Estimates for ideal, clean interfaces

Co2AlSi2(01-11) grown on KAuO2(010) / ML-predicted r2SCAN+rVV10 (remark: this method failed a lab check: work of separation) / work of separation 0.4 J/m²